Estimates, from a fitted model

compound | ML-estimated band gap energy [eV]
KFe0.8Co0.2S2: 1.20
Cs4HgSe3.6S0.4HO0.5 (P21/c): 1.77
V0.85Ti0.15O2: 0.83
Y3Al4.96Rh0.04O12: 5.00
NaScSi2Te6: 0.90
Sr6S5Se: 4.02
Cu1.7Li0.3SnS3: 1.08
Sr0.94Mn1.37Te0.63O6: 1.84
Ba2WS5: 2.22
MnS1.9O0.1: 1.98
K0.05Na0.95Br: 6.95
PbSe0.96Pt0.04: 0.21
ZrO1.6S0.4: 4.05
Tl4Ni7As6O24: 3.17
Cd7SnP4Cl6: 2.15
Cd0.86Zn0.14O: 2.56
Hf0.9679Ba0.0321O2: 5.78
Zn0.33Ca0.67O: 4.75
Rb2La2Sb2S9: 2.30
KBi3(ClO2)2: 3.18
Si0.08Ge0.92Se: 1.26
Ca0.97Ti0.52Si1.5O3.75Se1.25: 2.19
Rb2V2S9: 1.47
thallium metaniobate: 2.74
Al0.64In0.117Lu0.013Ga0.23N (P63mc): 4.20
ZnIn2Se2Te2: 1.59
ErPSe4: 1.89
InBi0.01Sb0.99: 0.17
Gd3I3MoO6: 2.24
YMn0.9Sc0.1O3: 1.37
La3Cu0.96Ag0.04SiSe7 (P6_3, hexagonal): 2.13
Cu0.93Cd2.15In0.93Se3.6Te0.4: 1.11